Ba6ZnAl (space group I4/mmm)
functional: ML-r²SCAN
unscreened plasma frequency: 2.04 eV

ordered ZnTe0.5Se0.5 (space group Cm), N-on-Se substitution
functional: ML-HSE06
remark: further charges may be stable
trap level E_t − E_v (0/1−): 0.04 eV

CoO6RuTe (space group P21212)
functional: ML-r2SCAN+U+rVV10 and HSE06
ε_s: 14.7

CrMgO4 (space group Cmcm)
functional: ML-r2SCAN+U and HSE06
ε_s: 6.9